C2/m Zn2V2O7(111) on Pna21 BiInO3(100) was studied in ML-r²SCAN+rVV10, where its interface dipole equals 0.7 eV. Pm-3m CsPbF3(100)/P-3m1 Pr2O2Se(01-11) was studied in ML-r²SCAN+rVV10, where its interface dipole equals -1.2 eV. Within ML-r²SCAN+rVV10, Cmcm Pd3Te2(010)/Fm-3m LaP(100) is found to have an interface dipole of 1.2 eV. Aem2 Ta3S2(010)/Pm-3m Sr3BiN(110) was studied in ML-r²SCAN+rVV10, where its interface dipole equals 3.1 eV. Fm-3m NaF(100)/C2/m Al2O3(100) was studied in ML-r²SCAN+rVV10, where its interface dipole equals -1.8 eV. P21/c Ca3WO6(001)/Fm-3m CsH(100) was studied in ML-r²SCAN+rVV10, where its interface dipole equals 1.3 eV. Within ML-r²SCAN+rVV10, Pm-3m KMgF3(110)/P4/nmm BiOCl(001) is found to have an interface dipole of 0.2 eV. Within ML-r²SCAN+rVV10, Pm-3m LaB6(111)/Pnma SrSnO3(001) is found to have an interface dipole of 0.1 eV. I-42d AgInS2(110)/Fd-3m Si(111) was studied in ML-r²SCAN+rVV10, where its interface dipole equals 0.2 eV. Fm-3m RbF(100)/I-42m Ag2BaGeS4(110) was studied in ML-r²SCAN+rVV10, where its interface dipole equals -1.7 eV. Within ML-r²SCAN+rVV10, P6/mmm YSi2(10-11)/I-42m Cu2WS4(001) is found to have an interface dipole of -0.2 eV. I41/amd CaCrO4(101) on P-4m2 AlGaAs2(100) [zincblende (110)] was studied in ML-r²SCAN+rVV10, where its interface dipole equals -1.7 eV. F-43m ScPdSb(110)/I-42d CuPN2(100) was studied in ML-r²SCAN+rVV10, where its interface dipole equals -1.0 eV. Within ML-r²SCAN+rVV10, F-43m GaAs(100)/Fddd SrN6(001) is found to have an interface dipole of 0.3 eV. Within ML-r²SCAN+rVV10, I4/mcm CuAl2(110) on P4/nmm BaHBr(001) is found to have an interface dipole of 0.5 eV. Within ML-r²SCAN+rVV10, Fm-3m Co2MnAl(110)/P-4m2 AlGaAs2(100) [zincblende (110)] is found to have an interface dipole of 0.4 eV. Within ML-r²SCAN+rVV10, P63mc MgTe(10-10)/Fd-3m Ge(100), lattice match 2 is found to have an interface dipole of 0.1 eV. Within ML-r²SCAN+rVV10, Ibam SiS2(010)/P63/mmc InSe(0001) is found to have an interface dipole of -0.1 eV. Within ML-r²SCAN+rVV10, I4/mmm Pt2Si(112)/Fm-3m TbN(100) is found to have an interface dipole of 2.3 eV. Within ML-r²SCAN+rVV10, P42/mnm IrO2(100)/P21212 As2SO6(001) is found to have an interface dipole of 0.4 eV. Fd-3m MgAl2O4(100)/Pm-3m CsAu(100) was studied in ML-r²SCAN+rVV10, where its interface dipole equals 1.4 eV. Within ML-r²SCAN+rVV10, Cmcm CrB(010)/Fm-3m LaP(100) is found to have an interface dipole of 0.7 eV. Within ML-r²SCAN+rVV10, P63/mmc Nb2AlC(0001)/P42/mnm SnO2(110), lattice match 4 is found to have an interface dipole of -1.1 eV. Pa-3 RuS2(100)/P63/mmc MoTe2(0001) was studied in ML-r²SCAN+rVV10, where its interface dipole equals 0.3 eV. R-3c TeO3(0001)/F-43m BN(100) was studied in ML-r²SCAN+rVV10, where its interface dipole equals 2.0 eV. P42/mnm TiO2(110)/R-3m B6O(01-12) was studied in ML-r²SCAN+rVV10, where its interface dipole equals -0.1 eV. P-6m2 WN(0001)/R-3 MgPSe3(0001) was studied in ML-r²SCAN+rVV10, where its interface dipole equals -0.1 eV. Within ML-r²SCAN+rVV10, C2/c Y2SiO5(10-1) on F-43m ZnS(110) is found to have an interface dipole of -0.8 eV. Within ML-r²SCAN+rVV10, Pm-3m TbHg(100)/P3121 GeO2(10-10) is found to have an interface dipole of -1.7 eV. P213 RhSi(100)/F-43m SiC(100), lattice match 2 was studied in ML-r²SCAN+rVV10, where its interface dipole equals -1.6 eV. P-31m Li2ZrF6(10-10)/Pm-3m BaSnO3(100), lattice match 3 was studied in ML-r²SCAN+rVV10, where its interface dipole equals -0.1 eV. Within ML-r²SCAN+rVV10, P-62m Pd2Si(11-21) on I-42d CuGaS2(110) is found to have an interface dipole of 0.0 eV.